ML estimates for possibly hypothetical materials (not first-principles results)

Calculations on Mn4Ru3PtRh [R-3] with ML-r2SCAN yield an estimated VBM–CBM gap of 0.00 eV.
With ML-r2SCAN, we obtain for Zr24TiZn2AgRh3 [P4/mmm] an estimated VBM–CBM gap of 0.00 eV.
With ML-r2SCAN, we obtain for CaCr6Ge6 [Amm2] an estimated VBM–CBM gap of 0.00 eV.
Calculations on La2In2BiSb3 [Pm] with ML-r2SCAN+rVV10 yield an estimated VBM–CBM gap of 0.00 eV.
Calculations on TiTaAl2 [P4/mmm] with ML-r2SCAN yield an estimated VBM–CBM gap of 0.00 eV.
Calculations on YZnSn2 [P4/nmm] with ML-r2SCAN yield an estimated VBM–CBM gap of 0.00 eV.
With ML-r2SCAN, we obtain for Ac2SiSe [I41/amd] an estimated VBM–CBM gap of 0.00 eV.
Calculations on MgVO3 [Imma] with ML-r2SCAN+U yield an estimated VBM–CBM gap of 1.68 eV.
Calculations on YCoF5 [C2/c] with ML-r2SCAN+U yield an estimated VBM–CBM gap of 3.98 eV.
Calculations on Ta5Si [C2/m] with ML-r2SCAN yield an estimated VBM–CBM gap of 0.00 eV.
Calculations on SrGeN2 [P41212] with ML-r2SCAN yield an estimated VBM–CBM gap of 2.99 eV.
Calculations on VZn3Ni6Pd3 [R-3m] with ML-r2SCAN yield an estimated VBM–CBM gap of 0.00 eV.